ML estimates for known or invented materials.

ML-r²SCAN run on amorphous silicon scandium oxynitride (Sc/(Si+Sc) = 0.26, N/(N+O) = 0.12) (remark: a learned potential made the glass) finished: predicted gap with tail states = 3.59 eV
ML-HSE run on a-Ge0.29Si0.11As0.11Te0.49 (remark: a learned potential made the glass) finished: predicted gap without tail states = 1.38 eV
ML-r²SCAN run on amorphous silicon yttrium scandium oxynitride (Y/(Si+Y+Sc) = 0.31, Sc/(Si+Y+Sc) = 0.05, N/(N+O) = 0.3) (remark: a learned potential made the glass) finished: predicted gap with tail states = 3.56 eV
ML-r²SCAN run on amorphous silicon magnesium titanium oxynitride (Mg/(Si+Mg+Ti) = 0.14, Ti/(Si+Mg+Ti) = 0.07, N/(N+O) = 0.26) (remark: a learned potential made the glass) finished: predicted gap with tail states = 2.28 eV
ML-r2SCAN+D3 run on a-Si0.24Te0.39Se0.37 (remark: a learned potential made the glass) finished: predicted gap without tail states = 1.53 eV
ML-r2SCAN+D3 run on a-Ge0.12Si0.14Se0.16S0.58 (remark: a learned potential made the glass) finished: predicted gap without tail states = 2.36 eV
ML-r2SCAN+D3 run on a-Al0.08Ge0.09Sb0.2S0.63 (remark: a learned potential made the glass) finished: predicted gap without tail states = 2.12 eV
ML-HSE run on a-Ge0.21Si0.18As0.04Se0.57 (remark: a learned potential made the glass) finished: predicted gap without tail states = 2.31 eV
ML-HSE run on amorphous Si76Al13Ta11 oxide (remark: a learned potential made the glass) finished: predicted gap with tail states = 5.23 eV
ML-HSE run on amorphous As63Ti37 oxide (remark: a learned potential made the glass) finished: predicted gap with tail states = 4.25 eV
ML-HSE run on a-La0.75Al0.25O1.5 (remark: a learned potential made the glass) finished: predicted gap with tail states = 4.90 eV
ML-HSE run on a-Ga0.16Si0.16Se0.68 (remark: a learned potential made the glass) finished: predicted gap without tail states = 2.26 eV
ML-HSE run on a-Ga0.24Ge0.13Te0.1S0.53 (remark: a learned potential made the glass) finished: predicted gap without tail states = 2.43 eV
ML-HSE run on a-As0.03Sb0.27Te0.7 (remark: a learned potential made the glass) finished: predicted gap without tail states = 1.12 eV
ML-r²SCAN run on amorphous silicon yttrium tantalum oxynitride (Y/(Si+Y+Ta) = 0.27, Ta/(Si+Y+Ta) = 0.13, N/(N+O) = 0.4) (remark: a learned potential made the glass) finished: predicted gap with tail states = 2.88 eV
ML-r²SCAN run on amorphous silicon lanthanum yttrium oxynitride (La/(Si+La+Y) = 0.39, Y/(Si+La+Y) = 0.12, N/(N+O) = 0.06) (remark: a learned potential made the glass) finished: predicted gap with tail states = 4.01 eV